# Neural-network predictions for known or invented materials (not calculations)

Calculations on the delafossite-type CuAlO2(01−12)/V(110) interface with ML-r2SCAN+rVV10 with HSE06 band edges yield a Schottky barrier Φn of 1.7 eV. With ML-r²SCAN, we obtain for tetragonal CaTa8Ga3 (P4/mmm) a predicted energy band gap of 0.0 eV.